Cs8Ra3BeTi4O16 (Pm, monoclinic) | ML-r²SCAN | heat of formation -2.64 eV/atom
Ge2TeSe (Pmc21, orthorhombic) | ML-r2SCAN and r2SCAN+rVV10 | high-frequency dielectric constant 29.6
AgSiON (Pna21, orthorhombic) | ML-r²SCAN | predicted E_g 1.89 eV
amorphous Al0.8Mg0.2O1.4 on InSb | ML-r2SCAN with hybrid band edges (remark: a learned potential made the glass; this method failed a lab check) | electron tunneling barrier 3.31 eV
Ba3Na12Sb4IrRh3 (R32, rhombohedral) | ML-r²SCAN | heat of formation -0.34 eV/atom
SrSn2O5 (Pbam) | ML-r²SCAN | predicted E_g 2.67 eV
Y2Th (Immm), (130) surface | ML-r²SCAN | work function 3.21 eV
ScHfZn (I4mm, tetragonal) | ML-r2SCAN, quasi-harmonic to first order | mean linear thermal expansion coefficient at room temperature from r2SCAN 10.0 10⁻⁶/K
bilayer TaNi2S2 | ML-r2SCAN+rVV10 (remark: this method failed a lab check) | work of separation W_sep 0.379 J m-2
Ra2MgSbO6 (Fm-3m, cubic), (210) slab | ML-r²SCAN | work function 4.90 eV
Na2GaH4 (P42/mnm, tetragonal) | ML-r²SCAN (remark: without LO-TO splitting) | highest optical phonon frequency at Γ 1728 cm⁻¹
Sr2Al3Ge (Pmm2) | ML-r²SCAN | bulk modulus B_0 48.1 GPa